Machine-learning estimates, not calculations

Compound; System; Method; Migration enthalpy [eV]
GaAs; Si_i^+4, zinc-blende; surrogate r2SCAN; 1.7